Estimated by a model fitted to DFT

| compound | theory | remark | work per unit area to separate the interface into two free surfaces [J m⁻²] |
|---|---|---|---|
| Cmcm InBr(110) on Fm-3m Mg2Ge(110) | ML-estimated r²SCAN+rVV10 | - | 1.1 |
| film of trigonal AgScSe2(10-10) on 4H-CdBr2(0001) [4H polytype] | ML-estimated r²SCAN+rVV10 | - | 0.2 |
| film of tetragonal Pt2Si(100) on orthorhombic LiC(011) | ML-estimated r²SCAN+rVV10 | this method failed a lab check: work of separation | 1.3 |
| film of D0a Cu3Al(100) on tetragonal Ag4SiO4(110) | ML-estimated r²SCAN+rVV10 | this method failed a lab check: work of separation | 2.5 |
| film of ζ-Fe2N-type W2C(111) on orthorhombic ZnGeN2(100) | ML-estimated r²SCAN+rVV10 | this method failed a lab check: work of separation | 2.9 |
| P-62m Pd2Ge(10-10) on Pm-3m MgAu(110) | ML-estimated r²SCAN+rVV10 | - | 2.3 |
| film of A15 Nb3Au(110) on cubic Nb3Sn(110) | ML-estimated r²SCAN+rVV10 | - | 5.2 |
| film of hexagonal C(0001) on cubic SrHg(111) | ML-estimated r²SCAN+rVV10 | - | 0.6 |
| film of 3C-Ag(110) on tetragonal ZrAl3(001) | ML-estimated r²SCAN+rVV10 | - | 2.4 |
| film of hexagonal YB2(11-20) on MgCu2-type YNi2(100) | ML-estimated r²SCAN+rVV10 | - | 3 |
| film of 4H-CdBr2(0001) [4H polytype] on cubic Li2Te(111) | ML-estimated r²SCAN+rVV10 | - | 0.2 |
| film of triclinic HfZrO4(101) [baddeleyite (-101)] on orthorhombic SrCaSn(100) | ML-estimated r²SCAN+rVV10 | - | 1.3 |